Estimates, from a fitted model

For each compound: ML-estimated band gap energy [eV]; ML-estimated Debye temperature Θ_D [kelvins]; ML-estimated formation enthalpy [eV/atom]
AsK0.67Na0.33Se2, 1.91, 168, -0.64
Na2Cu2V0.03Te0.97O6, 2.18, 376, -1.37
Sr6Mn7Sn2Os3O26, 1.14, 377, -2.20
Mn4CdS5, 2.67, 255, -0.94
Rb3Al2P3S12, 3.17, 221, -1.02
Ba2Al6CoO12, 4.01, 475, -3.23
Sb2Ag4Fe3S8, 1.15, 218, -0.37
Ca(ErO2)2 (space group C2/c), 5.54, 404, -3.74
Ta8Ga2Ni3O26, 3.67, 477, -2.69
Ca0.3Nd1.7CoO4, 2.50, 412, -2.96
Sn0.55Ge0.45O2, 3.96, 613, -1.97
RbHSe2O7 (space group P-1), 4.53, 233, -1.05
Ni0.1Hf0.95Zr0.05Se2, 0.86, 202, -1.41
As0.29P0.71, 0.19, 273, -0.03
NbPb0.94Mg0.06Se3 (space group P21/c), 0.53, 194, -0.78
Ag2Zn0.34Cd0.66GeS4, 2.31, 235, -0.45
K4La3TlSiSe9, 2.34, 180, -1.63
B0.85Br0.15N, 4.68, 587, -0.98
RbK2(AlH4)3, 5.74, 297, -0.28
Bi3BMoO9, 2.69, 278, -1.77
Na2Eu3H2Br3O5, 2.79, 251, -2.43
Zr2CdS5, 1.93, 279, -1.54
LiZn4As3, 0.97, 305, -0.39
Rb6Dy21Se34Cl, 1.85, 199, -2.04
Eu2V2WO11, 3.03, 375, -2.86
MoS1.8Te0.2, 1.62, 308, -0.89
Li2Mg3(SeO3)4 (space group P-1), 5.52, 397, -1.83
NaYTe2, 2.29, 206, -1.52
SrSnTe2, 0.70, 191, -1.06
BeSO3.92F0.08, 8.57, 484, -2.10
LiNb3(SeO6)2, 3.60, 372, -2.15
ZnAgPSe4, 2.13, 210, -0.36